Surrogate-model predictions

tetragonal dinickel boride (110)/α-Po(100); ML-r2SCAN+rVV10; interfacial work of separation 2.35 J/m2